Predictions of a model fitted to DFT for materials that may not exist:

[ML-r²SCAN and PBEsol+U] La₃BCrSe₇ in P2₁: electronic contribution to the dielectric constant = 9
[ML-DFT-HSE06] LaVS₄ in P2₁/c: electronic contribution to the dielectric constant = 6.7
[ML-DFT-r2SCAN] Ca₂La₂Se₅ in Cmce: optical dielectric constant calculated with r2SCAN = 7.1
[ML-DFT-HSE06] CsBa₆Al₅O₁₀F₈ in I4/mmm: electronic contribution to the dielectric constant = 2.8
[ML-DFT-r2SCAN] molybdic anhydride (MoO₃) in Pnna: electronic contribution to the dielectric constant = 4.9
[ML-HSEsol] TaNbSi₂N₆ in Pm: electronic contribution to the dielectric constant = 6.4
[ML-HSE06, on the structure from r²SCANh] YIn₅As₆ in Cm: electronic contribution to the relative permittivity at the HSE06 level = 11
[ML-DFT-r2SCAN] CaSc₂AsO₆ in R3: electronic contribution to the dielectric constant = 4.4
[ML-DFT-HSE06] cubic double perovskite Sr₂CrTaO₆: electronic contribution to the dielectric constant = 4.4
[ML-DFT-HSE06] 12R-Cs₂NaCrF₆: electronic contribution to the dielectric constant = 2.2
[ML-DFT-r2SCAN] Ba₂Sc₃CrTe₂Se₆ in I4̄2d: optical dielectric constant calculated with r2SCAN = 8
[ML-r²SCAN0] Sr₃SiSe₅ in P4/ncc: electronic contribution to the dielectric constant = 5.1
[ML-DFT-r2SCAN] Dy₄O₅Se in P3̄m1: electronic contribution to the dielectric constant = 4.8
[ML-DFT-r2SCAN] Y₃InSb₄S₁₂ in R3m: optical dielectric constant calculated with r2SCAN = 8
[ML-DFT-HSE06] MnIn₃O₆ in R3̄: electronic contribution to the dielectric constant = 4.4
[ML-DFT-HSE06] Bi₂TiO₅ in P4mm: electronic contribution to the dielectric constant = 5.2
[ML-DFT-r2SCAN] ZrSi₃Sn₃GeO₁₆ in P31m: optical dielectric constant calculated with r2SCAN = 3.4
[ML-DFT-r2SCAN] P4S3 in Pnma: optical dielectric constant calculated with r2SCAN = 4.5
[ML-DFT-r2SCAN] SiPN3 in P21: electronic contribution to the dielectric constant = 3.9
[ML-DFT-r2SCAN] RbBiO2 in R-3m: optical dielectric constant calculated with r2SCAN = 4.8
[ML-DFT-HSE06] Ni₃Mo₄O₁₅ in P1̄: electronic contribution to the dielectric constant = 4.4
[ML-DFT-HSE06] NdTlH6 in R-3m: electronic contribution to the dielectric constant = 7.0
[ML-r²SCAN and r²SCAN+rVV10] RbKSe in Pnma: electronic contribution to the dielectric constant = 3.4
[ML-DFT-HSE06] HfBeAlF₉ in R3̄: electronic contribution to the dielectric constant = 2.0